Surrogate-model predictions

## hexagonal Dy(10-10)/orthorhombic ThS2(001) junction
ML-r2SCAN+rVV10 results
remark: this method failed a lab check: work of separation
work per unit area to separate the interface into two free surfaces: 1.85 J m-2